Estimates, from a fitted model

Table. ML-estimated bulk modulus [GPa].
As$_{0.25}$Ne$_{0.75}$ = 3.49
Nd2Co2Sb7 = 86
Ru$_2$Rh = 289
SiNi$_4$N$_4$ = 211
Mo$_2$Eu$_2$C$_3$ = 111
ZrSi$_{1.83}$Br$_{0.5}$ = 95
AlHgC$_4$N$_4$ = 20.0
TiZrNbTa = 123
Ni$_2$Ti$_3$S = 165
Al$_9$Ni$_2$Cd = 97
Hg$_{0.9}$P$_{0.1}$ = 33.6
SrTeAu = 47.5
Mn$_4$Ge$_2$O$_9$H$_2$ = 92
TaOF$_3$ (tantalum oxytrifluoride) = 58
EuSrSe$_2$ = 48.0
NbZrHfGe = 134
ZrTe$_2$O$_8$ = 128
Mg9ScInGe3O18 = 144
Sr(BH$_4$)$_2$ (strontium borohydride) = 24.8
NdPdSn₃ (I4mm) = 78
IrCeC$_5$ (P4/mmm) = 142
Tb$_{0.7}$Gd$_{0.3}$ = 39.1
ZrSe = 118
Al$_2$Ge$_2$PbS$_8$ = 29.9